crystal  space group  theory  bulk modulus [GPa]
Zr-Ti-Sc compound Zr5TiSc6  #12  ML-DFT (r2SCAN)  71
Ga7W8NbF48 (gallium tungsten niobium fluoride)  #2  ML-r²SCAN+U  17